Properties predicted by machine learning for known or invented materials

AlGaN$_2$(0001) with a La$_5$Si$_3$ overlayer
functional: ML-r2SCAN with HSE06 band edges
remark: this method failed a lab check
Schottky barrier to the valence band: 3.35 eV

ErBi on SiGe(110)
functional: ML-r2SCAN with HSE06 band edges
remark: this method failed a lab check; 4f levels left out
Schottky barrier to the valence band: 0.40 eV

GaN(0001) with a HfRh$_3$ overlayer
functional: ML-r2SCAN with HSE06 band edges
remark: this method failed a lab check
Schottky barrier to the valence band: 1.90 eV

AlN(0001) with a Nb$_3$Rh overlayer
functional: ML-r2SCAN with HSE06 band edges
remark: this method failed a lab check
Schottky barrier to the valence band: 2.94 eV

HfSi on H-terminated diamond(111)
functional: ML-r2SCAN with HSE06 band edges
remark: this method failed a lab check
Schottky barrier to the valence band: 0.75 eV

InGaAs$_2$(110) with a ScRh$_3$ overlayer
functional: ML-r2SCAN with HSE06 band edges
remark: this method failed a lab check
Schottky barrier to the valence band: 0.64 eV

GaN(000$\bar{1}$) with a TiN overlayer
functional: ML-r2SCAN with HSE06 band edges
remark: this method failed a lab check
Schottky barrier to the valence band: 2.59 eV

c-BN(001) with a TiPt$_8$ overlayer
functional: ML-r2SCAN with HSE06 band edges
remark: this method failed a lab check
Schottky barrier to the valence band: 2.43 eV

3C-SiC(110) with a PtSn$_4$ overlayer
functional: ML-r2SCAN with HSE06 band edges
remark: this method failed a lab check
Schottky barrier to the valence band: 1.50 eV

Hf2Pd on Si(001), with segregated B
functional: ML-r2SCAN with HSE06 band edges
remark: this method failed a lab check
Schottky barrier to the valence band: 0.80 eV

AlGaN$_2$(000$\bar{1}$) with a CoP overlayer
functional: ML-r2SCAN with HSE06 band edges
remark: this method failed a lab check
Schottky barrier to the valence band: 2.71 eV

In$_2$AsP(001) with a LaGa$_2$ overlayer
functional: ML-r2SCAN with HSE06 band edges
remark: this method failed a lab check
Schottky barrier to the valence band: 1.07 eV

Pd on AlN(000-1)
functional: ML-r2SCAN with HSE06 band edges
remark: this method failed a lab check
Schottky barrier to the valence band: 1.93 eV

YPt2 on InGaAs2(001)
functional: ML-r2SCAN with HSE06 band edges
remark: this method failed a lab check
Schottky barrier to the valence band: 0.74 eV

SiGe(001) with a ScRu overlayer
functional: ML-r2SCAN with HSE06 band edges
remark: this method failed a lab check
Schottky barrier to the valence band: 0.59 eV

AlN(0001) with an IrGa overlayer
functional: ML-r2SCAN with HSE06 band edges
remark: this method failed a lab check
Schottky barrier to the valence band: 3.01 eV

AlN(0001) with an Er$_3$Si$_5$ overlayer
functional: ML-r2SCAN with HSE06 band edges
remark: this method failed a lab check; 4f levels left out
Schottky barrier to the valence band: 3.23 eV

AlAs(001) with a Zr$_3$Cu$_4$Si$_2$ overlayer
functional: ML-r2SCAN with HSE06 band edges
remark: this method failed a lab check
Schottky barrier to the valence band: 1.31 eV

InAlP$_2$(001) with a PtSn$_2$ overlayer
functional: ML-r2SCAN with HSE06 band edges
remark: this method failed a lab check
Schottky barrier to the valence band: 0.96 eV

Si(110) with a HfOs overlayer
functional: ML-r2SCAN with HSE06 band edges
remark: this method failed a lab check
Schottky barrier to the valence band: 0.73 eV

AlGaN$_2$(0001) with a Pt$_2$Si overlayer
functional: ML-r2SCAN with HSE06 band edges
remark: this method failed a lab check
Schottky barrier to the valence band: 2.23 eV

LaSe on InAs(110)
functional: ML-r2SCAN with HSE06 band edges
remark: this method failed a lab check
Schottky barrier to the valence band: 0.65 eV

β-Ga$_2$O$_3$($\bar{2}$01) with a Ho overlayer
functional: ML-r2SCAN with HSE06 band edges
remark: this method failed a lab check; 4f levels left out
Schottky barrier to the valence band: 4.37 eV

β-Ga$_2$O$_3$(100) with a Cu overlayer
functional: ML-r2SCAN with HSE06 band edges
remark: this method failed a lab check
Schottky barrier to the valence band: 3.58 eV